Q: What does ML-HSE06 with spin–orbit coupling give for an In0.5Al0.5As0.375P0.625/In0.6875Ga0.3125P heterostructure on GaAs(110) (remark: this method failed a lab check)?
A: The VBO (In0.5Al0.5As0.375P0.625 − In0.6875Ga0.3125P) is -0.1 eV.